Estimated by a model fitted to DFT

Zr3Te(110) [I-4]/Pt(110) [Fm-3m] interface
functional: surrogate r²SCAN+rVV10
work of separation: 6.52 J/m^2

CuPd(110)/B-terminated aluminium diboride-type MgB2(10−14) interface
functional: surrogate r²SCAN+rVV10
remark: this method has passed no lab check, and failed one on pairs that react
work of separation: 2.94 J/m^2

Hf5Te4(110) [I4/m]/Pb(111) [Fm-3m] interface
functional: surrogate r²SCAN+rVV10
work of separation: 0.84 J/m^2

R-3m CuAlO2(01-12) on I4mm BaSrTi2O6(110) [perovskite (100)]
functional: surrogate r²SCAN+rVV10
work of separation: 1.67 J/m^2

Fm-3m Pt(111) on P4/mmm MnGa(001)
functional: surrogate r²SCAN+rVV10
work of separation: 5.26 J/m^2

In(101) [I4/mmm]/LaGa2(0001) [P6/mmm] interface
functional: surrogate r²SCAN+rVV10
work of separation: 2 J/m^2

Y2BiO2(001) [I4/mmm]/BaTiO3(110) [P4mm] interface
functional: surrogate r²SCAN+rVV10
remark: this method failed a lab check: work of separation
work of separation: 1.78 J/m^2

Rh(001)/orthorhombic perovskite-type NaTaO3(001) interface
functional: surrogate r²SCAN+rVV10
remark: this method failed a lab check: a work of adhesion's change between two substrates
work of separation: 1.39 J/m^2

R-3m Ti8C5(01-15) on Pnnm CaCl2(010)
functional: surrogate r²SCAN+rVV10
remark: this method failed a lab check: work of separation
work of separation: 0.98 J/m^2

V3B4(110) [Immm]/BaS(100) [Fm-3m] interface
functional: surrogate r²SCAN+rVV10
remark: this method failed a lab check: work of separation
work of separation: 0.94 J/m^2

In(101)/Fe2P-type Pd2Si(0001) interface
functional: surrogate r²SCAN+rVV10
remark: this method has passed no lab check, and failed one on pairs that react
work of separation: 2.06 J/m^2

MoC(10-10) [P-6m2]/SrAg5(0001) [P6/mmm] interface
functional: surrogate r²SCAN+rVV10
work of separation: 2.7 J/m^2

VRh3(110) [Pm-3m]/LiGa(111) [Fd-3m] interface
functional: surrogate r²SCAN+rVV10
work of separation: 3.26 J/m^2

Pd5B2(100) [C2/c]/WC(10-10) [P-6m2] interface
functional: surrogate r²SCAN+rVV10
work of separation: 3.09 J/m^2

TbMg(110) [Pm-3m]/GaP(100) [F-43m] interface
functional: surrogate r²SCAN+rVV10
remark: this method failed a lab check: work of separation
work of separation: 2.41 J/m^2

Cu(111) [Fm-3m]/NdCd(111) [Pm-3m] interface
functional: surrogate r²SCAN+rVV10
work of separation: 2.33 J/m^2